# ML estimates for real and hypothetical materials

Q: What does an ML model of a dielectric-dependent hybrid with spin–orbit coupling give for β-Al0.75In0.25GaO3/β-Al0.75Ga1.25O3 on β-Al0.5Ga1.5O3(001) (remark: this method failed a lab check)?
A: The conduction band step from β-Al₀.₇₅In₀.₂₅GaO₃ to β-Al₀.₇₅Ga₁.₂₅O₃ is 0.24 eV.

Task: estimate the ML-DFT (r2SCAN) result for the (301) surface of TlSrLa (Pnma).
Answer: E_vac − EF 2.88 eV